{"formula": "Ag1 As2 Pr1", "sg": "No. 62", "case": "neutral V_Pr defect, praseodymium chemical potential at its upper limit", "xc": "ML-r2SCAN+rVV10", "E_f [eV]": 5.82}
{"formula": "In2 N3 W2(0001) surface", "sg": "No. 160", "xc": "ML-DFT-r2SCAN", "r2SCAN-calculated fluorine adsorption energy ΔE_F [eV]": -0.90}
{"formula": "Cd3 Gd1 La1 O6", "sg": "No. 167", "case": "O_i defect", "xc": "ML-DFT-HSE06", "remark": "further charges may be stable", "E(+1/0) - E_VBM [eV]": 0.62}
{"formula": "Bi1 Nb1 O4", "sg": "No. 14", "xc": "ML-DFT-r2SCAN", "ε∞ (r2SCAN)": 6.02}
{"formula": "F1 Pb26 Rb1 Se26", "sg": "No. 225", "xc": "ML-DFT-r2SCAN", "conduction-band effective mass [m_e]": 0.202}
{"formula": "interface of Si0.28125Ge0.71875 with InP on Si0.28125Ge0.71875(001)", "xc": "ML-HSE06 + spin-orbit coupling", "remark": "this method failed a lab check", "conduction band discontinuity ΔEc (positive if higher in InP) [eV]": -0.12}
{"formula": "Co1 F1 Ge1 Sr1", "sg": "No. 156", "xc": "ML-G0W0 with spin-orbit coupling", "predicted Eg [eV]": 0.59}
{"formula": "amorphous SiO2/HfO2 with an oxide layer of 50% Ge and 50% W", "xc": "ML-DFT-r2SCAN", "remark": "a learned potential made the glass; this method failed a lab check; the HfO2 is largely crystalline", "threshold-voltage change (ΔVTH) [V]": -0.198}
{"formula": "a-Sb9Se84Si7", "xc": "ML-r2SCAN+D3", "remark": "a learned potential made the glass", "form. energy [eV per atom]": -0.06}
{"formula": "amorphous B17Fe48Y35 alloy", "xc": "ML-DFT-r2SCAN", "remark": "a learned potential made the glass", "dens. [g/cm^3]": 5.55}
{"formula": "Pt2 S2 Sc7", "sg": "No. 12", "xc": "ML-DFT-r2SCAN", "plasma energy ħω_p [eV]": 2.09}
{"formula": "Be1 Cd1 S2", "sg": "No. 19", "xc": "ML-r2SCAN+rVV10", "valence-band hole effective mass [m_e]": 1.07}
{"formula": "cubic PbS(100)/cubic Cu3TaS4(110) interface, fit 2", "xc": "ML-r2SCAN+rVV10 with HSE06 band edges", "valence band discontinuity ΔEv (positive if higher in PbS) [eV]": 0.64}
{"formula": "a-Ge47Sb23Se3Te27", "xc": "ML-r2SCAN+rVV10", "remark": "a learned potential made the glass", "dens. [g/cm^3]": 5.60}
{"formula": "Tc3Pt deposited on a-HfSiO4", "xc": "ML-DFT-r2SCAN", "remark": "a learned potential made the glass", "unrelaxed W_sep [J m-2]": 1.31}
{"formula": "Cr3 Te1(001) surface", "sg": "No. 63", "xc": "ML-DFT-r2SCAN", "WF [eV]": 4.17}
{"formula": "Be2 Cd1 Mg1 Se4", "sg": "No. 82", "xc": "ML-DFT-r2SCAN", "E_f [eV per atom]": -0.98}
{"formula": "a-Si0.65K0.19Na0.16O1.475", "xc": "ML-r2SCAN+rVV10", "remark": "a learned potential made the glass", "dens. [g/cm^3]": 2.26}
{"formula": "Er1 Na1 O8 S2", "sg": "No. 11", "xc": "ML-DFT-r2SCAN", "high-frequency dielectric constant ε∞": 2.59}
{"formula": "La1 Sc3 Zn2", "sg": "No. 123", "xc": "ML-DFT-r2SCAN", "E_f [eV per atom]": -0.23}
{"formula": "Fd-3m NdMg2(100) on P31c Ge3N4(10-10)", "xc": "ML-r2SCAN+rVV10 with HSE06 band edges", "remark": "this method failed a lab check; 4f levels left out", "n-type Schottky barrier [eV]": 1.09}
{"formula": "CaGeO3 garnet", "case": "Li_Ca defect", "xc": "ML-DD-RSH-CAM", "remark": "further charges may be stable", "E(0/-1) - E_VBM [eV]": 2.46}
{"formula": "Cd4 Se5 Zn1", "sg": "No. 160", "case": "V_Zn defect, Δμ at the growth limit of lowest defect ΔHf", "xc": "ML-r2SCAN+rVV10 with HSE06 band edges", "remark": "further charges may be stable", "defect formation energy at mid-gap [eV]": 1.41}
{"formula": "Cd2HgZnSe4", "sg": "I-42m", "case": "Zn on Hg's site, in the growth that favours it most", "xc": "ML-r2SCAN with HSE06 band edges", "remark": "further charges may be stable", "defect formation energy at mid-gap [eV]": -0.01}